Estimates for ideal, clean interfaces

When Fm-3m NiSi2(111) on Fm-3m ThN(111) is calculated with estimated r2SCAN+rVV10, the interface separation energy is 3.91 J m-2.
When a PtP2(110) [Pa-3]/SrF2(110) [Fm-3m] junction is calculated with estimated r2SCAN+rVV10, the interface separation energy is 0.55 J m-2.
We ran estimated r2SCAN+rVV10 on a V2GaC(0001) [P63/mmc]/MoN(11-20) [P63mc] junction and found that its interface separation energy is 5.15 J m-2.
When a SrMg(100) [Pm-3m]/CdS(10-10) [P63mc] junction is calculated with estimated r2SCAN+rVV10 (remark: this method failed a lab check: work of separation), the interface separation energy is 1.72 J m-2.
We ran estimated r2SCAN+rVV10 on an Y3Ge5(001) [Fdd2]/WN(10-10) [P-6m2] junction and found that its interface separation energy is 1.16 J m-2.
When an YMg(111) [Pm-3m]/Rh(111) [Fm-3m] junction is calculated with estimated r2SCAN+rVV10, the interface separation energy is 3.9 J m-2.
We ran estimated r2SCAN+rVV10 on Ccce AuSn4(001) on P4/mbm Nb3B2(100) and found that its interface separation energy is 2.74 J m-2.
When a CuS2(100) [Pa-3]/TiRe(100) [Pm-3m] junction is calculated with estimated r2SCAN+rVV10, the interface separation energy is 4.08 J m-2.
When a Ta(110) [Im-3m]/Mo5Si3(110) [I4/mcm] junction is calculated with estimated r2SCAN+rVV10, the interface separation energy is 4.63 J m-2.
When an ErAs(100) [Fm-3m]/Sn(110) [I41/amd] junction is calculated with estimated r2SCAN+rVV10, the interface separation energy is 0.88 J m-2.
When Cd(0001) on Li3PO4(110) (lithiophosphate structure) is calculated with estimated r2SCAN+rVV10 (remark: this method failed a lab check: a work of adhesion's change between two substrates), the work of interfacial separation per unit area is 0.36 J m-2.
We ran estimated r2SCAN+rVV10 on a Cu3Ge(100) [Pmmn]/Mo2N(101) [I41/amd] junction and found that its interface separation energy is 3.84 J m-2.